Machine-learning estimates, not calculations

Q: What does ML-predicted r²SCAN+rVV10 give for orthorhombic SiSe2(110) on top of orthorhombic Rb2PtS2(011)?
A: The interface separation energy is 0.26 J m⁻².

Q: What does ML-predicted r²SCAN+rVV10 give for hexagonal Ru(0001) on top of orthorhombic BaZnOS(011) (remark: this method failed a lab check: work of separation)?
A: The interface separation energy is 1.42 J m⁻².

Task: estimate the ML-predicted r²SCAN+rVV10 result for tetragonal Cr5B3(101) on top of hexagonal Ta4AlC3(0001).
Answer: interface separation energy 5.56 J m⁻²

Q: What does ML-predicted r²SCAN+rVV10 give for the Ti(0001)/KCl(001) interface (remark: this method failed a lab check: a work of adhesion's change between two substrates)?
A: The work of interfacial separation per unit area is 0.53 J m⁻².

Q: What does ML-predicted r²SCAN+rVV10 give for cubic Sc3InN(110) on top of orthorhombic SrRuO3(100)?
A: The interface separation energy is 3.17 J m⁻².

Q: What does ML-predicted r²SCAN+rVV10 give for cubic VRh3(100) on top of orthorhombic LiC(011) (remark: this method failed a lab check: work of separation)?
A: The interface separation energy is 2.03 J m⁻².

Task: estimate the ML-predicted r²SCAN+rVV10 result for hexagonal AuSn(10-10) on top of orthorhombic BiInO3(100) (remark: this method failed a lab check: work of separation).
Answer: interface separation energy 0.96 J m⁻²

Q: What does ML-predicted r²SCAN+rVV10 give for orthorhombic SrSn(001) on top of hexagonal Ti3AlC2(0001)?
A: The interface separation energy is 2.04 J m⁻².

Task: estimate the ML-predicted r²SCAN+rVV10 result for tetragonal RbAlF4(001) on top of orthorhombic MgTi2O5(110).
Answer: interface separation energy 0.26 J m⁻²

Q: What does ML-predicted r²SCAN+rVV10 give for hexagonal Nb4AlC3(0001) on top of cubic TiN(100)?
A: The interface separation energy is 2.63 J m⁻².

Q: What does ML-predicted r²SCAN+rVV10 give for orthorhombic CrB4(100) on top of cubic ZnAl2O4(100) (remark: this method failed a lab check: work of separation)?
A: The interface separation energy is 3.66 J m⁻².

Q: What does ML-predicted r²SCAN+rVV10 give for rhombohedral MgTiO3(01-12) on top of rhombohedral ZnSnF6(01-12)?
A: The interface separation energy is 1.21 J m⁻².